{"formula": "Gd2Zr2O7", "sg": "C2/m", "case": "(010) surface", "xc": "ML-r²SCAN", "surface energy [J m⁻²]": 1.15}